## Li5NIBr (Imm2)
ML-r2SCAN results
estimated bandgap: 2.8 eV

## SrYRhTiO6 (Pm)
ML-revTPSS results
estimated bandgap: 1.0 eV

## CrNiRuIr (P3)
ML-r2SCAN results
estimated bandgap: 0.0 eV

## Li15H16Cl2O6 (P21)
ML-r2SCAN+rVV10 results
estimated bandgap: 3.7 eV

## LiMg2AlO4 (Cmmm)
ML-r2SCAN results
estimated bandgap: 6.4 eV

## Na3InU3Pd8 (R-3m)
ML-r2SCAN results
estimated bandgap: 0.0 eV

## Zr3TaZn8 (R3m)
ML-r2SCAN results
estimated bandgap: 0.0 eV

## Y2ScZrO5N (P1)
ML-r2SCAN results
estimated bandgap: 3.7 eV

## La2PdSn3 (Cm)
ML-r2SCAN results
estimated bandgap: 0.0 eV

## ZnSe2O7 (P1)
ML-r2SCAN results
estimated bandgap: 3.3 eV

## VMnSi (P4/nmm)
ML-LDA results
estimated bandgap: 0.0 eV

## Mg5NiPd2Rh2 (P4/mmm)
ML-r2SCAN results
estimated bandgap: 0.0 eV

## Ga4Si4As4Se3F (P-4)
ML-r2SCAN results
estimated bandgap: 0.0 eV

## Ge8Se7S (Cc)
ML-r2SCAN+rVV10 results
estimated bandgap: 1.0 eV

## BaTlCuAgF8 (P2)
ML-r2SCAN results
estimated bandgap: 0.7 eV

## Rb8Mg3MnTe8 (Ibam)
ML-r2SCAN+rVV10 results
estimated bandgap: 2.4 eV